Machine-learning estimates, not calculations

{"formula": "4H-SiC", "case": "K_i–In_C pair", "xc": "estimated DFT-HSE06", "pairing energy (energy released on pairing) for neutral pair from neutral constituents [eV]": 2.47}
{"formula": "HfO2", "sg": "Pca21", "case": "Co migration by the interstitial mechanism, polar orthorhombic, charge +2", "xc": "ML-estimated DFT-r2SCAN", "migration barrier [eV]": 2.76}